Machine-learning estimates for possibly hypothetical materials (not simulated directly):

ML-r²SCANh gives Li$_{3}$C$_{2}$I (Imm2) a predicted band gap of 4.06 eV.

ML-r²SCAN predicts that Lu$_{4}$MgGe$_{4}$ (Pnma) has a predicted band gap of 0.00 eV.

ML-r²SCAN predicts that Ba$_{3}$MgZn$_{4}$Ru (Cmcm) has a predicted band gap of 0.00 eV.

ML-r²SCAN+rVV10 predicts that LiZrCoSi (F$\bar{4}$3m) has a predicted band gap of 1.53 eV.

ML-r²SCAN predicts that K$_{2}$NaIn$_{6}$Ag$_{3}$S$_{12}$ (P3$_{1}$21) has a predicted band gap of 1.22 eV.

ML-r²SCAN gives Ba$_{40}$Na$_{7}$InI$_{32}$ (I4/m) a predicted band gap of 0.00 eV.

ML-r²SCAN gives PdAg$_{6}$Ga$_{5}$ (P4/mmm) a predicted band gap of 0.00 eV.

ML-r²SCANh predicts that Bi$_{2}$CdO$_{4}$ (P4/ncc) has a predicted band gap of 3.55 eV.

ML-r²SCAN gives TlRa$_{2}$YO$_{6}$ (I4/m) a predicted band gap of 1.99 eV.

ML-r²SCAN gives SrCu2Se2 (P-3m1) a predicted band gap of 0.96 eV.

ML-r²SCAN predicts that Ta$_{2}$Zn$_{6}$Ni$_{9}$Ge (P4/mbm) has a predicted band gap of 0.00 eV.

ML-r²SCAN+U gives LiNiF$_{4}$ (C2/m) a predicted band gap of 1.26 eV.

ML-r²SCAN+rVV10 gives La6Ge2AsTe3 (C2/m) a predicted band gap of 0.00 eV.

ML-r²SCAN gives Zn$_{2}$Sb$_{2}$O$_{2}$Se$_{3}$ (C2/m) a predicted band gap of 0.94 eV.

ML-r²SCAN+rVV10 gives Sr5Al2As6 (Pbam) a predicted band gap of 0.49 eV.

ML-r²SCAN predicts that ScMn4Fe2B5 (Cmmm) has a predicted band gap of 0.00 eV.

ML-r²SCAN gives Na$_{2}$RhF$_{6}$ (P4$_{2}$/mnm) a predicted band gap of 0.50 eV.

ML-r²SCAN gives TaMnAl6Rh4 (P4/mmm) a predicted band gap of 0.00 eV.

ML-r²SCAN gives Y$_{9}$In$_{3}$O$_{2}$ (P$\bar{3}$m1) a predicted band gap of 0.00 eV.

ML-r²SCAN gives TaMo$_{2}$C$_{2}$ (R$\bar{3}$m) a predicted band gap of 0.00 eV.

ML-r²SCAN+rVV10 gives Ta$_{5}$Nb$_{5}$Sn$_{2}$Ge$_{2}$N$_{2}$ (P$\bar{4}$) a predicted band gap of 0.00 eV.

ML-r²SCAN predicts that NiNbIrO6 (P-31c) has a predicted band gap of 0.00 eV.

ML-r²SCAN gives Sc$_{2}$Zn$_{7}$Pt$_{14}$ (P1) a predicted band gap of 0.00 eV.

ML-r²SCAN+rVV10 gives Ba$_{5}$Ca$_{4}$Mg$_{6}$Zn$_{2}$Cd$_{3}$Te$_{20}$ (I$\bar{4}$2m) a predicted band gap of 1.74 eV.